formula & space group & method & stiffness matrix element C$_{66}$ [GPa] \\
\hline
SrNbHTeO$_6$ & P2$_1$/c, No. 14 & ML-r2SCAN meta-GGA & 30.3 \\
Ba$_3$AuCu & P2$_1$/m, No. 11 & ML-r2SCAN meta-GGA & 9.4 \\
V$_3$Si$_2$O$_8$ & P2$_1$/c, No. 14 & ML-r2SCAN+U & 79.0 \\
Sc$_2$Au$_2$Ga$_3$Ge & Cm, No. 8 & ML-r2SCAN meta-GGA & 43.0 \\
PtMo(PO$_4$)$_2$ & P2$_1$/m, No. 11 & ML-r2SCAN+U & 30.0 \\
PbAuBP$_2$O$_9$ & P2/c, No. 13 & ML-r2SCAN meta-GGA & 23.9 \\
In$_7$P$_3$ & Fdd2, No. 43 & ML-r2SCAN+rVV10 & 17.5 \\
Co$_6$RuO$_{12}$ & P$\bar{1}$, No. 2 & ML-r2SCAN meta-GGA & 102.6 \\
K$_6$Rb$_4$Si$_{10}$Se$_{35}$ & C2/c, No. 15 & ML-r2SCAN+rVV10 & 8.4 \\
La2Y16MgSc2Au & C2/m & ML-r2SCAN meta-GGA & 27.6 \\
SnCr$_2$O$_8$ & P$\bar{1}$, No. 2 & ML-r2SCAN+U+rVV10 & 25.2 \\
RbNd$_2$Ag$_3$Se$_5$ & Cmcm, No. 63 & ML-r2SCAN+rVV10 & 25.7 \\